# ML estimates for known or invented materials

- Cr2ZrS4 in C2/m: ML-r2SCAN bulk modulus under hydrostatic loading 78 GPa